Estimates for ideal, clean interfaces

film of Pm$\bar{3}$m TiRe(110) on F$\bar{4}$3m aluminum phosphide (110) by estimated r2SCAN+rVV10 (remark: this method failed a lab check: work of separation) -> ideal work of separation (W$_{sep}$) 3.3 J m⁻²
film of P3$_1$21 tellurium(10$\bar{1}$0) on Cmc2$_1$ potassium trisulfide (010) by estimated r2SCAN+rVV10 -> ideal work of separation (W$_{sep}$) 0.3 J m⁻²
film of Pm$\bar{3}$m PdCu$_3$(100) on Fm$\bar{3}$m calcium selenide (100) by estimated r2SCAN+rVV10 (remark: this method failed a lab check: work of separation) -> ideal work of separation (W$_{sep}$) 1.2 J m⁻²
film of P6$_3$/mmc dysprosium(10$\bar{1}$0) on P6$_3$/mmc niobium gallium carbide (0001) by estimated r2SCAN+rVV10 -> ideal work of separation (W$_{sep}$) 3.2 J m⁻²
film of P3$_1$21 selenium(10$\bar{1}$0) on Immm CsS(010) by estimated r2SCAN+rVV10 -> ideal work of separation (W$_{sep}$) 0.3 J m⁻²
P4/mbm YB4(100) on P63/mmc MoS2(0001) by estimated r2SCAN+rVV10 (remark: this method failed a lab check: work of separation) -> ideal work of separation (W$_{sep}$) 0.9 J m⁻²
film of Pnma Ir$_2$Si(010) on Pnma antimony trisulfide (101) by estimated r2SCAN+rVV10 (remark: this method failed a lab check: work of separation) -> ideal work of separation (W$_{sep}$) 1.6 J m⁻²
film of R$\bar{3}$m MgB$_9$N(0001) on Amm2 barium titanate (010) by estimated r2SCAN+rVV10 -> ideal work of separation (W$_{sep}$) 1.3 J m⁻²
film of P4/nmm lanthanum oxyfluoride (100) on F$\bar{4}$3m cadmium sulfide (100) by estimated r2SCAN+rVV10 -> ideal work of separation (W$_{sep}$) 1 J m⁻²
Pnnm Pd2B(110) on Fm-3m SnTe(100) by estimated r2SCAN+rVV10 (remark: this method failed a lab check: work of separation) -> ideal work of separation (W$_{sep}$) 1.4 J m⁻²
film of Cmcm CaTi$_2$O$_4$(010) on Fd$\bar{3}$m silicon(100) by estimated r2SCAN+rVV10 (remark: this method failed a lab check: work of separation) -> ideal work of separation (W$_{sep}$) 2 J m⁻²
film of P$\bar{3}$m1 discandium carbide (01$\bar{1}$1) on Fm$\bar{3}$m copper(110) by estimated r2SCAN+rVV10 -> ideal work of separation (W$_{sep}$) 2.6 J m⁻²
film of P$\bar{6}$m2 molybdenum phosphide (0001) on P6$_3$/mmc thallium(10$\bar{1}$1) by estimated r2SCAN+rVV10 -> ideal work of separation (W$_{sep}$) 2.5 J m⁻²
film of Fm$\bar{3}$m aluminum(110) on Pm$\bar{3}$m HoHg(110) by estimated r2SCAN+rVV10 -> ideal work of separation (W$_{sep}$) 2.1 J m⁻²
film of Fd$\bar{3}$m bismuth iridate (111) on P6$_3$/mcm pentatitanium trisilicide (0001) by estimated r2SCAN+rVV10 -> ideal work of separation (W$_{sep}$) 4.4 J m⁻²
P-421c Pd4S(100) on Fm-3m Pt(100) by estimated r2SCAN+rVV10 -> ideal work of separation (W$_{sep}$) 3.7 J m⁻²
film of Pnma dicalcium silicide (100) on P2$_1$/m hafnium trisulfide (001) by estimated r2SCAN+rVV10 -> ideal work of separation (W$_{sep}$) 1.2 J m⁻²
Ce(111) on Ti-ended Ti2GaC(0001) (211 MAX structure) by estimated r2SCAN+rVV10 (remark: this method has passed no lab check, and failed one on pairs that react) -> separation work 3 J m⁻²
film of Fd$\bar{3}$m LiGa(100) on Fm$\bar{3}$m lithium bromide (100) by estimated r2SCAN+rVV10 (remark: this method failed a lab check: work of separation) -> ideal work of separation (W$_{sep}$) 0.3 J m⁻²
Pm-3m CoGa(111) on I4/mcm CoSn2(110) by estimated r2SCAN+rVV10 -> ideal work of separation (W$_{sep}$) 2.8 J m⁻²
film of Fm$\bar{3}$m PtIn$_2$(111) on P4$_3$2$_1$2 copper(I) sulfide (102) by estimated r2SCAN+rVV10 (remark: this method failed a lab check: work of separation) -> ideal work of separation (W$_{sep}$) 1.1 J m⁻²
P63/mmc Zr3Al3C5(0001) on Pnma TiSi(001) by estimated r2SCAN+rVV10 -> ideal work of separation (W$_{sep}$) 2.2 J m⁻²
film of Im$\bar{3}$m cesium(110) on Fm$\bar{3}$m nickel oxide (100) by estimated r2SCAN+rVV10 (remark: this method failed a lab check: work of separation) -> ideal work of separation (W$_{sep}$) 0.3 J m⁻²
film of Fd$\bar{3}$m YRh$_2$(111) on P6$_3$22 nickel nitride (0001) by estimated r2SCAN+rVV10 -> ideal work of separation (W$_{sep}$) 3.9 J m⁻²
I41/amd Sn(100) on Fm-3m K2SiF6(110) by estimated r2SCAN+rVV10 (remark: this method failed a lab check: work of separation) -> ideal work of separation (W$_{sep}$) 0.2 J m⁻²
C2/m Ni3Sn4(001) on R-3m LiPb(01-12) by estimated r2SCAN+rVV10 -> ideal work of separation (W$_{sep}$) 1.2 J m⁻²
Pm-3m FeNi3(110) on P6/mmm YSi2(11-20) by estimated r2SCAN+rVV10 -> ideal work of separation (W$_{sep}$) 3.3 J m⁻²
Fm-3m BaSe(100) on P4/nmm BiOF(001) by estimated r2SCAN+rVV10 -> ideal work of separation (W$_{sep}$) 0.5 J m⁻²
film of Fddd titanium disilicide (010) on I4/mcm dicobalt boride (101) by estimated r2SCAN+rVV10 -> ideal work of separation (W$_{sep}$) 3.7 J m⁻²
film of I4/mmm tungsten disilicide (001) on P6$_3$/mmc ruthenium(10$\bar{1}$1) by estimated r2SCAN+rVV10 -> ideal work of separation (W$_{sep}$) 5.1 J m⁻²
Cu$_3$Au(111) deposited on germanium dioxide (101) (rutile type) by estimated r2SCAN+rVV10 (remark: this method failed a lab check: a work of adhesion's change between two substrates) -> separation work 1.4 J m⁻²
iron(110) deposited on B-terminated aluminium diboride-structured hafnium diboride (0001) by estimated r2SCAN+rVV10 (remark: this method has passed no lab check, and failed one on pairs that react) -> separation work 5.1 J m⁻²